In place of calculations or measurements, all entries below give a machine-learned model's estimate of what the named method would yield. Some random noise has been added.

ML-predicted r2SCAN segregation energy (energy change on moving the dopant from inside the semiconductor to its most stable interface site) for Ta at an interstitial site located at the SiGe(001)/amorphous Hf0.9Si0.1O1.45N0.36 boundary (remark: an idealized interface; a learned potential made the glass): -3.7 eV.
Applied to the first-neighbour pair formed by interstitial Mo and a single Pd interstitial in Si (remark: all defects neutral), ML-predicted HSE06 gives the pairwise binding energy as 0.7 eV.
The association energy (energy released on pairing, with all species neutral) obtained with ML-predicted HSE06 for a complex of a single Mo interstitial and the N-on-Se substitution at nearest-neighbour separation in ZnSe (F-43m) is about 3.16 eV.
In the case of the nearest-neighbour pair of S on the O sublattice and one Nb atom in an interstitial position in In2O3, the association energy (energy released on pairing, with all species neutral) from ML-predicted HSE06 is 0.9 eV.
For the solute segregation energy (energy with the dopant at its preferred interface site less that with it in the semiconductor) for one Mg atom in place of a host Si atom at an interface site in the Er/Si(111) stack (remark: an idealized interface), the ML-predicted r2SCAN value is -1.85 eV.
The ML-predicted r2SCAN+rVV10 functional places the relaxed work of separation for the Pd(001)/delafossite-type PtCoO2(11-20) stack with 8.1e14 C atoms per square centimetre between the layers (remark: this method has passed no lab check, and failed one on pairs that react) at 1.9 J/m².
In this work, the pair dissociation energy (energy needed to split the neutral pair into isolated neutral defects) for the first-neighbour pair formed by interstitial H and a single Li interstitial in WS2 (P63/mmc) at the ML-predicted HSE06 level is about 0.8 eV.
The binding energy (drop in energy from two distant neutral defects to one neutral pair) for the nearest-neighbour pair of a substitutional W atom and Mo at an interstitial site in Si (Fd-3m), according to ML-predicted HSE06, is 1.9 eV.
As for a complex of an extra Hf atom on the monolayer and Bi occupying one Mo site at nearest-neighbour separation in monolayer MoS2, the pair stabilization energy (energy saved by combining two neutral defects into a neutral complex) with ML-predicted HSE06 comes out at 5.65 eV.
Property: relaxed work of separation (cost per unit area of detaching the film, with the impurity on the more favourable face); system: the In(101)-on-anti-CdI2-type Ta2C(0001) interface carrying Zr at 12.0 atoms per nm² (remark: this method has passed no lab check, and failed one on pairs that react); ML-predicted r2SCAN+rVV10 value: 2.7 J/m².
